Surrogate-model predictions

According to ML-estimated DFT-HSE06, a defect pair of a Ti-on-In substitution and a Fe-on-In substitution in bixbyite In2O3 has a binding energy (positive if they attract) (Fermi level at the conduction band's bottom) of 0.47 eV.
At the estimated DFT-HSE06 level, a defect pair of a Hf vacancy defect and a Nb-on-Hf substitution in ferroelectric orthorhombic HfO2 shows a binding energy (positive if they attract) (Fermi level at the conduction band's bottom) of -1.53 eV.